Surrogate-model predictions

Crystal & Method & W$_{sep}$ [J m-2] \\
\hline
orthorhombic NiB(010) deposited on cubic NdSe(100) & estimated r2SCAN+rVV10 & 2.07 \\